Estimates, from a fitted model

Table. ML-estimated band-gap energy [electron volts].
Cs6HoRe3H30: 4.5
SrVNO2: 1.8
KIn0.96Si0.04Se2: 2.6
ScAg0.05Tl0.95Te2 [R-3m]: 0.62
Ti6Nb2Fe2Ge3O23: 1.6
Sn0.54Pb0.46Se: 0.22
Ge0.94SPt0.06: 1.4
Mg0.09Zn0.91O: 3.4
Eu0.99Ho0.01CdGeS4: 2.5
La0.91Sb1.09Te1.3Se1.7: 0.54
CdCu17Sn6GeS25: 1.2
O3Ti: 3.0
BiOBr0.21I0.79: 1.7
Li3NbCd3Fe6O16: 2.0
Cs2Sr3(V2O7)2: 3.0
Cs3SbS3: 2.9
Na2BeGeS4: 3.6
AgGa0.41In0.59Te2: 1.1
Zn0.81Mn0.19S: 3.5
Cd2Bi0.8Gd0.2VO6: 2.8
Na6CdSe4: 2.5
BaCoSeF [P4/nmm]: 1.3
Rb2Zn3Se4: 3.0
LiLaMnTe4O12: 3.0